Estimates for ideal, clean interfaces

ML-predicted r2SCAN+rVV10 predicts that K2HgO2(001) [I4/mmm] on top of Cu2ZnSnSe4(100) [I-4] has an interface separation energy of 0.28 J m⁻². ML-predicted r2SCAN+rVV10 predicts that HfRu(100) [Pm-3m] on top of Ni3S2(10-11) [R32] has an interface separation energy of 3.5 J m⁻². ML-predicted r2SCAN+rVV10 predicts that P42/mnm GeO2(101) on Fm-3m Rb2Te(111) has an interface separation energy of 0.35 J m⁻². ML-predicted r2SCAN+rVV10 gives LaScO3(100) [Pnma] on top of InGaO3(0001) [P6_3/mmc] an interface separation energy of 1.79 J m⁻². ML-predicted r2SCAN+rVV10 gives Ti3AlC2(0001) [P6_3/mmc] on top of BaTe(100) [Fm-3m] (remark: this method failed a lab check: work of separation) an interface separation energy of 1.31 J m⁻². ML-predicted r2SCAN+rVV10 gives Ga(001) [Cmce] on top of ThO2(110) [Fm-3m] (remark: this method failed a lab check: work of separation) an interface separation energy of 0.88 J m⁻². ML-predicted r2SCAN+rVV10 predicts that BaAg2(112) [Imma] on top of FePt(001) [P4/mmm] has an interface separation energy of 2.16 J m⁻². ML-predicted r2SCAN+rVV10 predicts that Pnma NdRhO3(100) on R-3c InF3(10-14) has an interface separation energy of 2.4 J m⁻². ML-predicted r2SCAN+rVV10 gives CdSe(100) [F-43m] on top of CaGa2As2(11-20) [R-3m] an interface separation energy of 0.69 J m⁻². ML-predicted r2SCAN+rVV10 gives the WSi-terminated W5Si3(110)–Pb(001) interface (remark: this method has passed no lab check, and failed one on pairs that react) a work of interfacial separation per unit area of 2.08 J m⁻². ML-predicted r2SCAN+rVV10 predicts that Ba3P4(010) [Fdd2] on top of Li2Te(111) [Fm-3m] has an interface separation energy of 0.57 J m⁻². ML-predicted r2SCAN+rVV10 predicts that NbIr(110) [P4/mmm] on top of Co2FeAl(100) [Fm-3m] has an interface separation energy of 6.13 J m⁻². ML-predicted r2SCAN+rVV10 predicts that ThNi2(0001) [P6/mmm] on top of BaS3(100) [P-42_1m] (remark: this method failed a lab check: work of separation) has an interface separation energy of 3.95 J m⁻². ML-predicted r2SCAN+rVV10 predicts that Im-3m Ta(110) on Fm-3m ZrO2(110) (remark: this method failed a lab check: work of separation) has an interface separation energy of 2.2 J m⁻². ML-predicted r2SCAN+rVV10 predicts that K2PtCl4(001) [P4/mmm] on top of LaBO3(101) [Pnma] has an interface separation energy of 0.44 J m⁻². ML-predicted r2SCAN+rVV10 predicts that Cu2GeTe3(101) [Imm2] on top of Co(100) [Fm-3m] has an interface separation energy of 2.17 J m⁻². ML-predicted r2SCAN+rVV10 gives BaPd(010) [Cmcm] on top of Mo(100) [Im-3m] an interface separation energy of 2.07 J m⁻². ML-predicted r2SCAN+rVV10 gives KLaTe2(10-14) [R-3m] on top of CaO2(001) [I4/mmm] an interface separation energy of 0.51 J m⁻². ML-predicted r2SCAN+rVV10 gives the OsB2(110)–Al(001) interface (remark: this method has passed no lab check, and failed one on pairs that react) a work of interfacial separation per unit area of 2.81 J m⁻². ML-predicted r2SCAN+rVV10 gives FePt(001) [P4/mmm] on top of MoO2(100) [P4_2/mnm] an interface separation energy of 2.54 J m⁻². ML-predicted r2SCAN+rVV10 gives K(100) [Im-3m] on top of LaCuO3(01-12) [R-3c] an interface separation energy of 2.77 J m⁻². ML-predicted r2SCAN+rVV10 gives CsPbCl3(110) [Pm-3m] on top of ZnAl2O4(110) [Fd-3m] an interface separation energy of 0.75 J m⁻². ML-predicted r2SCAN+rVV10 gives InGaSb2(100) [P-4m2] [zincblende (110)] on top of MoTe2(0001) [P6_3/mmc] an interface separation energy of 0.26 J m⁻². ML-predicted r2SCAN+rVV10 predicts that TiB(001) [Pnma] on top of Sr4P2O(001) [I4/mmm] (remark: this method failed a lab check: work of separation) has an interface separation energy of 1.67 J m⁻². ML-predicted r2SCAN+rVV10 gives Sc2C(0001) [P-3m1] on top of NbAs(001) [I4_1md] an interface separation energy of 3.01 J m⁻². ML-predicted r2SCAN+rVV10 predicts that DyH2(111) [Fm-3m] on top of NbTe2(20-1) [C2/m] has an interface separation energy of 1.41 J m⁻². ML-predicted r2SCAN+rVV10 gives Fm-3m Au(100) on P4/nmm HfSiS(001) an interface separation energy of 0.84 J m⁻². ML-predicted r2SCAN+rVV10 predicts that the polar orthorhombic hafnia-type HfO2(110)–Sb(0001) interface (remark: this method failed a lab check: a work of adhesion's change between two substrates) has a work of interfacial separation per unit area of 0.58 J m⁻². ML-predicted r2SCAN+rVV10 gives Fm-3m YH2(111) on P42/mnm RuO2(100) an interface separation energy of 4.27 J m⁻². ML-predicted r2SCAN+rVV10 predicts that ZrB2(10-11) [P6/mmm] on top of Cu2SnTe3(010) [Imm2] has an interface separation energy of 1.68 J m⁻². ML-predicted r2SCAN+rVV10 predicts that I4/mcm Mo5Si3(100) on P4/mcc NbTe4(100) has an interface separation energy of 2 J m⁻². ML-predicted r2SCAN+rVV10 predicts that Ta2Si(112) [I4/mcm] on top of TiAl(101) [P4/mmm] has an interface separation energy of 4.07 J m⁻².